Approximate values from a learned model for possibly hypothetical materials.

Compound; Symmetry; Case; Functional; Remark; Result
NiCuLa4O8; C2/m; -; ML-r²SCAN+U; -; shear modulus μ 59 GPa
Mg3Sb2Se6; C2/m; (010) surface; ML-r2SCAN; -; surface energy γ 0.31 J/m2
Sn2C; P-3m1; -; ML-r2SCAN; -; intraband plasma frequency 5.50 eV
La2Si2O7; C2/m; Ca on La's site; ML-r²SCAN with HSE06 band edges; further charges may be stable; trap level E_t − E_v (-/0) 1.37 eV
CdAg3S8; R-3; -; ML-HSEsol; without LO-TO splitting; maximum zone-center phonon frequency (no LO-TO splitting) 515 1/cm
Mg6Se3S2O; P4212; -; ML-r²SCAN+rVV10; -; compression modulus 77 GPa
ZnBaBr4; Cmc21; -; ML-HSE06; -; formation energy -1.72 eV per atom
IrYCa2O6; P-1; -; ML-PBEsol+U; -; clamped-ion dielectric permittivity ε(∞) 7.42
WO8P2; C2/m; H interstitial defect; ML-DD-RSH-CAM; further charges may be stable; trap level E_t − E_v (0/+) 3.53 eV
ferroelectric orthorhombic ZrO2(110) covered by CuAl(001), coincidence cell 3; -; -; ML-r²SCAN+rVV10 with HSE06 band edges; this method failed a lab check; φ_Bn 1.20 eV
Ge0.9375Sn0.0625/In0.6875Ga0.3125P on InP(110); -; -; ML-HSE06 + spin-orbit coupling; this method failed a lab check; E_c(In0.6875Ga0.3125P) - E_c(Ge0.9375Sn0.0625) 0.33 eV
InP(001) contacted by V2Ga5; -; -; ML-r2SCAN; -; interface energy 0.88 J/m2
Sb6Te2S3O4; Cm; -; ML-r²SCAN+D4; -; shear modulus μ 15.5 GPa
Sr2YNbO6; P21/m; at 300 K; ML-r2SCAN; -; monoisotopic lattice thermal conductivity 2.60 W m⁻¹ K⁻¹
Bi4BaB9As3Se13; I-42d; -; ML-r²SCAN+rVV10; -; predicted band gap 0.90 eV
TcReTe4; P-1; vacancy on the Te sublattice; ML-r²SCAN+rVV10 with HSE06 band edges; further charges may be stable; trap level E_t − E_v (-/0) 0.55 eV
melt-quenched amorphous Hf0.7Nb0.16Al0.08Ti0.06O2.04; -; -; ML-r²SCAN+rVV10; a learned potential made the glass; mass density 7.95 g/cc
Ti2Tb2O5S2; I4/mmm; H interstitial defect; ML-HSE06; "further charges may be stable; 4f levels left out"; trap level E_t − E_v (0/+) 1.93 eV
Li2MgSi; P-43m; As on Mg's site; ML-HSE06; further charges may be stable; trap level E_t − E_v (0/+) 0.37 eV
X1-Ho2SiO5; -; at 300 K; ML-r²SCAN+U; -; monoisotopic lattice thermal conductivity 2.82 W m⁻¹ K⁻¹
Pnma HfSi(210) on R-3c Ga2O3(01-12); -; -; ML-r²SCAN+rVV10; this method failed a lab check; work of separation 2.01 J/m2
melt-quenched amorphous La0.51Ti0.35Hf0.14O1.745; -; -; ML-r²SCAN+rVV10; a learned potential made the glass; ΔE_f -3.66 eV per atom
amorphous Fe81Mg12Nb4P3; -; -; ML-r2SCAN; a learned potential made the glass; ΔE_f 0.09 eV per atom
SrCaZrAu3; P4/mmm; -; ML-r2SCAN; -; intraband plasma frequency 4.22 eV